Machine-learning estimates, not calculations

crystal & theory & remark & ideal work of separation [J/m^2] \\
\hline
interface between Re(0001) and MoC(10−11) & ML-r2SCAN+rVV10 & this method has passed no lab check, and failed one on pairs that react & 4.9 \\
CuAu3(100) [Pm-3m]/ScS(100) [Fm-3m] & ML-r2SCAN+rVV10 & - & 1.7 \\
I41/amd Mo2N(001) on I-42d AgAlSe2(101) & ML-r2SCAN+rVV10 & this method failed a lab check: work of separation & 1.6 \\
V2AlC(10-10) [P63/mmc]/In(101) [I4/mmm] & ML-r2SCAN+rVV10 & - & 1.6 \\
TaAs2(10-1) [C2/m]/CdS(10-10) [P63mc] & ML-r2SCAN+rVV10 & this method failed a lab check: work of separation & 0.6 \\
LaTaO4(001) [P21/c]/LaAlO3(110) [Pm-3m] & ML-r2SCAN+rVV10 & - & 1.9 \\
P42/mnm SnO2(101) on P42/mnm TiO2(101) & ML-r2SCAN+rVV10 & - & 3.2 \\
Fd-3m LiZn(110) on F-43m GaN(110) & ML-r2SCAN+rVV10 & this method failed a lab check: work of separation & 1.8 \\
Pnnm Ti2Se(110) on Fm-3m ZrO2(111) & ML-r2SCAN+rVV10 & this method failed a lab check: work of separation & 2.1 \\
CoSi2(111) [Fm-3m]/Tc(10-11) [P63/mmc] & ML-r2SCAN+rVV10 & - & 4.4 \\
I4/mcm Mo5Ge3(110) on Pm-3m CsCl(110) & ML-r2SCAN+rVV10 & this method failed a lab check: work of separation & 0.5 \\
Pd16S7(110) [I-43m]/AlSb(110) [F-43m] & ML-r2SCAN+rVV10 & this method failed a lab check: work of separation & 2.3 \\
V(110) on Pd2Si(10−11) (Fe2P structure) & ML-r2SCAN+rVV10 & this method has passed no lab check, and failed one on pairs that react & 3.9 \\
Hf3Al3C5(0001) [P63/mmc]/Bi2GeTe4(0001) [R-3m] & ML-r2SCAN+rVV10 & this method failed a lab check: work of separation & 1.5 \\
LaFeO3(100) [Pnma]/RbLaO2(10-14) [R-3m] & ML-r2SCAN+rVV10 & - & 0.8 \\
Pb(111) [Fm-3m]/W2C(101) [Pbcn] & ML-r2SCAN+rVV10 & - & 2.6 \\
TiW(100) [Fd-3m] [bcc (100)]/TaN(11-20) [P-62m] & ML-r2SCAN+rVV10 & - & 4.2 \\
InSbS3(001) [Pnma]/CuSbS2(001) [Pnma] & ML-r2SCAN+rVV10 & - & 0.3 \\
Im-3m K(100) on Pna21 MgGeN2(010) & ML-r2SCAN+rVV10 & this method failed a lab check: work of separation & 0.6 \\
Co(0001) [P63/mmc]/BaMg2Bi2(0001) [P-3m1] & ML-r2SCAN+rVV10 & this method failed a lab check: work of separation & 1.7 \\
P63/mmc CuS(0001) on I41md NbAs(101) & ML-r2SCAN+rVV10 & - & 2.6 \\
HfB2(0001) [P6/mmm]/GaAs(111)B [F-43m] & ML-r2SCAN+rVV10 & this method failed a lab check: work of separation & 3.7 \\
Ca4As2O(001) [I4/mmm]/CuRhO2(10-14) [R-3m] & ML-r2SCAN+rVV10 & - & 2 \\
Pt2Ge3(100) [Pnma]/GeTe(11-20) [R3m] & ML-r2SCAN+rVV10 & this method failed a lab check: work of separation & 1.5 \\